1. zinc lithium arsenide Zn<sub>4</sub>LiAs in Imma, orthorhombic: ML-DFT (r2SCAN) plasma frequency 5.16 eV
2. vanadium chromium iron arsenide V<sub>4</sub>Cr<sub>2</sub>FeAs in Pn-3, cubic: ML-DFT (r2SCAN) bulk modulus 161 GPa
3. melt-quenched amorphous Sn–Si–O (23 at.% Sn, 10.3 at.% Si and 66.7 at.% O): ML-r2SCAN with HSE06's shift (remark: a learned potential made the glass; this method failed a lab check) estimated Tauc gap 2.93 eV
4. intermetallic Y<sub>3</sub>Sc<sub>4</sub> in Immm, orthorhombic: ML-DFT (r2SCAN) plasma frequency 2.15 eV
5. amorphous Sb20Ge13S67: ML-DFT (r2SCAN) (remark: a learned potential made the glass) static dielectric constant 11.3
6. P21/c Ba3P14(010) on P63/mmc InGaO3(0001), fit 2: ML-r2SCAN+rVV10 with HSE06 band edges valence offset (film less substrate) 2.39 eV
7. intermetallic La<sub>5</sub>Al<sub>30</sub>Co<sub>8</sub>Pt<sub>12</sub> in Amm2, orthorhombic: ML-DFT (r2SCAN) plasma frequency 2.57 eV
8. Cd3Mo on amorphous HfSiO4: ML-DFT (r2SCAN) (remark: a learned potential made the glass) unrelaxed work of separation 0.40 J/m²